# Neural-network predictions for real and hypothetical materials (not simulated directly)

With ML-r2SCAN, we obtain for ScFeNiGe2 (I-4m2) a ρλ product along the best axis of 19.0 ×10⁻¹⁶ Ω m².

With ML-HSE06, we obtain for Sr3O2Cl2 (C2/m) a bandgap calculated with spin–orbit coupling (SOC) of 4.47 eV.